Rough figures, taken from calculations and perturbed at random.

The approximate HSE06 functional places the energy of partitioning from InP into In₀.₅Ga₀.₅As for the Be-for-Ga or Be-for-In substitution at the heterointerface of In₀.₅Ga₀.₅As on (001)-oriented InP (1.43×10¹⁴ atoms/cm²) at -0.3 eV.
Going by approximate r2SCAN+rVV10 with HSE06 band edges, the conduction band lineup (top layer measured from the bottom layer) for a PtSTe/MoSSe heterobilayer should be about -0.11 eV.
The conduction band lineup (film measured from the substrate) obtained with approximate r2SCAN+rVV10 with HSE06 band edges for a tetragonal BaTe₃(101)/cubic K₂Se(111) heterostructure is about -1.91 eV.
The approximate r²SCAN functional places the dopant segregation energy (interface minus Ge bulk) for O_i at the Ge/Si(111) heterointerface (1.95×10¹⁴ atoms/cm²) at -1.34 eV.
Next is the Sb-for-Si substitution at plane 3, site 4 (4-fold coordinated by Si) in a-Ti₀.₆₂Si₀.₃₈-on-Si contact sample 2, where approximate r2SCAN (VASP, relaxed) puts the dopant segregation energy referenced to the bulk at about -0.58 eV.
Turning to Mg in W at 900 K, the approximate r²SCAN strongest segregation energy amounts to about -0.96 eV.
The predicted valence band lineup (bottom layer measured from the top layer) for a GaTe/MoₓW₁₋ₓS₂ (x = 0.75) heterobilayer (remark: this method failed a lab check: barrier for holes), using approximate r2SCAN+rVV10 with HSE06 band edges, is about -0.60 eV.
For F-doped Ag at 850 K, the approximate r²SCAN strongest segregation energy is -0.94 eV.
The conduction band lineup (film measured from the substrate) for a cubic Cu₃TaS₄(100)/tetragonal ZrO₂(001) heterostructure, according to approximate r2SCAN+rVV10 with HSE06 band edges, is about 0.3 eV.
Method: approximate r²SCAN; property: grain boundary segregation energy per defect; structure: a Σ5(310) grain boundary in Co with B in hole 1 and H in hole 2 and H in hole 3 and Si for its tight atom; value: -0.58 eV.
Approximate r²SCAN puts the dopant energy when replacing gallium in the seventh atomic layer on the GaAs side, referenced to the principal interface site for the B-for-Ga or B-for-In substitution at the heterointerface of In₀.₂₅Ga₀.₇₅As on (001)-oriented GaAs (1.56×10¹⁴ atoms/cm²) at about 0.1 eV.
When As for Si in the film (site 4, with 4 Co and 1 Si as neighbours) at a contact of amorphous Co0.50Si0.50 on Si, sample 2 is treated with approximate r2SCAN (VASP, unrelaxed), the dopant segregation energy referenced to the bulk is -0.07 eV.
Applied to Immm Li2PdO2(001) on P-3m1 BaMg2Bi2(10-11), approximate r2SCAN+rVV10 with HSE06 band edges gives the conduction band lineup (film measured from the substrate) as about -0.40 eV.
Q: What is the approximate HSE06 + spin-orbit coupling valence band lineup (first layer measured from the second layer) for the InₓAl₁₋ₓN (x = 0.125)/AlₓGa₁₋ₓN (x = 0.1875) interface, strained to ZnO (0001) (remark: this method failed a lab check: barrier for holes)? A: -0.33 eV.
Property: charge-state transition level (0/+1) referenced to the VBM; system: the tin-selenium pair (SnIn–SeP) in ZB InP; approximate r²SCAN value: about 0.84 eV.
Evaluating the valence band lineup (film measured from the substrate) for a tetragonal PrOBr(001)/orthorhombic BaSiO₃(001) heterostructure (remark: 4f levels left out) with approximate r2SCAN+rVV10 with HSE06 band edges gives about -1.26 eV.
If you need the Schottky barrier to the valence band for Mo₂C on a Ga₂AsSb(001) substrate (remark: this method failed a lab check: a barrier's change between two contacts on one III–V crystal; this method failed a lab check: a barrier's change between two nitrides or other such compounds on Si or Ge), approximate r2SCAN with HSE06 band edges gives about 0.5 eV.
